Surrogate-model predictions

compound; symmetry; case; method; remark; result
monoclinic HfO2; -; As on O's site next to interstitial Cr; estimated HSE06; -; binding energy of the +3 complex 1 eV
WC-type TaN; -; vacancy-mediated Lu_Ta (V_Ta partner); ML-predicted r2SCAN; -; kinetic barrier to long-range diffusion 4.16 eV
4H-SiC; P63mc; substitutional Ti on the Si sublattice next to Zn replacing a C atom; ML-predicted HSE06; -; binding energy of the complex formed via Ti_Si(0) + Zn_C(+1) → Ti_Si–Zn_C(+1) 0.88 eV
β-Ga2O3; C2/m; one F atom in an interstitial position with Ge at a site normally held by Ga as its nearest neighbour; estimated HSE06; -; binding energy when E_F lies at the conduction band's bottom 0.49 eV
c-In2O3; -; complex of Ca on the In site and a Ni_i interstitial; ML-HSE06; -; E_B (neutral) 2.61 eV
zinc-blende AlAs; -; C at an interstitial site as a nearest neighbour of Sn on the Al sublattice; ML-HSE06; shallow levels aren't counted; thermodynamic charge transition level (0/-1) from the valence band 1.17 eV
theta-Al2O3; C2/m; Mg at an Al site beside substitutional Mg on the Al sublattice; surrogate HSE06; -; reaction energy gain for Mg_Al(-1) + Mg_Al(0) → Mg_Al–Mg_Al(-1) 0.25 eV
wurtzite GaN; -; oxygen in place of one nitrogen atom paired with a lithium interstitial; ML-HSE06; shallow levels aren't counted; (+2/0) level measured from the valence band maximum 3.09 eV
InGaZnO4; P2/m; Li_i defect and substitutional Ca on the In site side by side, an ordered alloy; surrogate HSE06; shallow levels aren't counted; transition level above valence band (+1/0) 0.12 eV
rutile SnO2; -; Mo_Sn-Zn_Sn pair; ML-HSE06; -; binding energy of the complex formed via Mo_Sn(+2) + Zn_Sn(0) → Mo_Sn–Zn_Sn(+2) 0.63 eV
fluorite CaF2; -; La on the Ca sublattice next to a single N atom replacing F; ML-estimated HSE06; -; charge-neutral pair binding energy 6.26 eV
zinc-blende GaAs; -; nearest-neighbor pair of a Te_As substitution and Ta in place of one Ga atom; ML-estimated HSE06; shallow levels aren't counted; transition level above valence band (+2/+1) 0.4 eV
anatase TiO2; -; Nb in place of one Ti atom beside Li substituting for Ti; ML-estimated HSE06; -; pair binding energy (Li_Ti(-3) + Nb_Ti(+1) → Li_Ti–Nb_Ti(-2)) 0.38 eV
rhombohedral LaAlO3; -; Sr atom occupying a La site paired with a Zn_Al substitution; estimated HSE06; -; binding energy (positive if they attract) (Sr_La(-1) + Zn_Al(+1) → Sr_La–Zn_Al(0)) 0.29 eV
Si; Fd-3m; migration of interstitial I, diamond-cubic, charge +1; ML-predicted r2SCAN; -; activation energy for migration 1.76 eV
tungstenite (WS2); P63/mmc; K interstitial with the Be-on-W substitution as its nearest neighbour; surrogate HSE06; shallow levels aren't counted; -1/-2 level, VBM-referenced 0.73 eV
h-BN; P63/mmc; first-neighbour pair formed by the P-on-B substitution and interstitial Ni; estimated HSE06; shallow levels aren't counted; (0/-1) level measured from the valence band maximum 4.69 eV
Nb; Im-3m; Zn migration by the vacancy mechanism, bcc, on Nb's site, paired with a vacancy of Nb; ML-r2SCAN; -; diffusion barrier 0.96 eV
ZrO2; P21/c; substitutional Si on the O sublattice diffusing with a O vacancy in the 0 charge state, monoclinic; ML-HSE06; -; migration energy 2.64 eV
wurtzite BeO; P63mc; complex of a Cl atom occupying an O site and F on the O site; surrogate HSE06; -; fixed-charge binding energy (q = -2) 2.07 eV
wurtzite AlN; -; interstitial Ti [+1]; ML-predicted r2SCAN; -; diffusion barrier 2.18 eV
hexagonal GeO2; -; complex of Li substituting for Ge and Ti in place of one Ge atom; ML-predicted HSE06; -; fixed-charge binding energy for Li_Ge(-2) + Ti_Ge(0) → Li_Ge–Ti_Ge(-2) 0.59 eV
diamond (C); -; P on C's site next to Zn on C's site; ML-estimated HSE06; -; association energy for P_C(+1) + Zn_C(0) → P_C–Zn_C(+1) 1.09 eV
cuprite Cu2O; -; Cu vacancy and F occupying one O site on neighbouring sites; ML-estimated HSE06; -; binding energy (positive if they attract) (F_O(+1) + v_Cu(-1) → F_O–v_Cu(0)) 1.35 eV